Estimates, from a fitted model

# ML-estimated Debye temperature [kelvin]; ML-estimated atomic volume [Å³]
ErGaSb2, 228 25.3
SmOYS2, 326 20.0
BaGa9Gd2, 273 21.1
B13Eu, 927 8.22
YP2, 408 20.0
Na2Si3Ni, 388 19.23
ZrFeNb, 317 17.09
Tl4Mg7La3, 224 26.3
Bi3PtSr, 142 28.5
Fe2Ba2Sb2OF2, 245 20.9
KCo2Te2, 177 24.0
CuPrGe, 299 21.0
SrCu2As1.77Sb0.23, 235 19.38
Fe2P2Sm, 405 14.87
Mo3Mn2N, 420 12.56
Ni6Zr5Sb17, 257 21.7
Zr2Ni0.53Cu0.47, 225 18.84
Hf3O, 267 17.08
AgSc2Ga, 325 19.48
Ni2TiC, 456 10.47
CoGa3Nd, 304 17.80
YbTl0.95Bi0.05Pd4, 210 17.45
AgGaBaB2S6, 238 21.7
VTa2Ge (Pm-3n), 320 15.88
Pd4MgHo, 275 16.87
Zr2In, 298 22.3
TiZrCN3, 598 10.66
MnRh4, 424 13.82
BaAs3, 211 27.8
CaGe3Pt, 263 19.63
ZnSc3, 342 21.5
CrAgTe2 (R3m), 142 25.1